Machine-learning estimates, not calculations

compound & theory & remark & work per unit area to separate the interface into two free surfaces [J m-2] \\
\hline
Cmcm La3TaO7(110) on Immm LiC(101) & ML-predicted r2SCAN+rVV10 & - & 0.75 \\
Y3TaO7(010) (C222_1) with an YPt2(100) (Fd-3m) overlayer & ML-predicted r2SCAN+rVV10 & this method failed a lab check: work of separation & 2.79 \\